Estimates for ideal, clean interfaces

With estimated r²SCAN+rVV10, we obtain for a Zr₅Te₆(10-10) (P-3m1)/TaAs(101) (I4₁md) junction an ideal work of separation (W_sep) of 1.66 J m-2. With estimated r²SCAN+rVV10, we obtain for a Co₂Al₉(101) (P2₁/c)/SrMg₂Sb₂(0001) (P-3m1) junction (remark: this method failed a lab check: work of separation) an ideal work of separation (W_sep) of 1.38 J m-2. With estimated r²SCAN+rVV10, we obtain for P63/mmc TiSe(10-10) on I4/mcm Mo5Si3(100) an ideal work of separation (W_sep) of 2.61 J m-2. With estimated r²SCAN+rVV10, we obtain for a TiSi₂(001) (Fddd)/Ba₂ZnN₂(101) (I4/mmm) junction (remark: this method failed a lab check: work of separation) an ideal work of separation (W_sep) of 0.66 J m-2. With estimated r²SCAN+rVV10, we obtain for a Bi(01-15) (R-3m)/W(110) (Im-3m) junction an ideal work of separation (W_sep) of 2.38 J m-2. Calculations on a Nb(100) (Im-3m)/Ti₅Si₄(100) (P4₁2₁2) junction with estimated r²SCAN+rVV10 yield an ideal work of separation (W_sep) of 4.21 J m-2. With estimated r²SCAN+rVV10, we obtain for Ima2 Ba2In2O5(100) on Pnma MoO3(100) an ideal work of separation (W_sep) of 0.45 J m-2. With estimated r²SCAN+rVV10, we obtain for Pm-3m SrMg(100) on R-3m B13C2(01-15) an ideal work of separation (W_sep) of 3.38 J m-2.